Machine-learning estimates, not calculations

compound; system; functional; E_b (Vac_Si[0] + Crᵢ[+] -> (Vac_Si–Crᵢ)[+], > 0 is attractive) [eV]
α-quartz silicon dioxide; Vac_Si-Crᵢ pair; ML-HSE06 hybrid DFT; 5